Machine-learning estimates for known or invented materials.

ML-r2SCAN+rVV10 with HSE06 band edges run on film of R3̄ Y₆WO₁₂(011̄2) on F4̄3m GaAs(110) finished: valence offset (film less substrate) = -2.69 eV
ML-r2SCAN meta-GGA run on amorphous SiO2/HfO2 with an oxide layer of 75% Tb and 25% Sc (remark: a learned potential made the glass; this method failed a lab check; the HfO2 is largely crystalline) finished: threshold shift = -0.359 V